Surrogate-model predictions

1. BN (space group F-43m), V_B vacancy beside an iron atom occupying a boron site: ML-HSE06 (remark: shallow levels aren't counted) thermodynamic charge transition level (+1/0) from the valence band 0.83 eV
2. silicon, interstitially diffusing Zr [0]: ML-HSE06 migration energy 2.31 eV
3. bixbyite In2O3, 1NN complex of the As_O substitutional defect with substitutional W on the In site: ML-HSE06 (remark: shallow levels aren't counted) +4/+2 level, VBM-referenced 0.76 eV
4. tetragonal GeO$_{2}$, substitutional Ta on the Ge site complexed with an interstitial vanadium atom: estimated HSE (remark: shallow levels aren't counted) ε(+4/+3) − E$_{v}$ 1.56 eV
5. rutile SnO2, Ca_Sn-Zr_Sn pair: ML-predicted HSE06 binding energy (positive if they attract) (between neutral defects) 0.56 eV
6. quartz (SiO2) (space group P3221), Ca on Si's site next to S on O's site: ML-HSE06 (remark: shallow levels aren't counted) ε(0/-1) referenced to the valence band edge 3.86 eV
7. wurtzite GaN (space group P63mc), complex of Hf replacing a Ga atom and a Sn_Ga substitution: estimated HSE06 reaction energy gain for Hf_Ga(+1) + Sn_Ga(+1) → Hf_Ga–Sn_Ga(+2) -0.45 eV
8. 3C-SiC, Pt replacing a Si atom beside an Al atom occupying a Si site: ML-HSE06 neutral-state association energy 0.64 eV